Surrogate-model predictions

| Crystal | Functional | Work of separation [J/m²] |
|---|---|---|
| tetragonal MoO2(100)/tetragonal Hf2Si(101) stack | ML-predicted r²SCAN+rVV10 | 3.5 |
| tetragonal In(110)/orthorhombic TaNi3(100) stack | ML-predicted r²SCAN+rVV10 | 2.65 |
| P21/m HfTe3(001) on Cmcm ZrSi2(001) | ML-predicted r²SCAN+rVV10 | 0.77 |
| tetragonal TaTe4(100)/cubic Cu(111) stack | ML-predicted r²SCAN+rVV10 | 1.19 |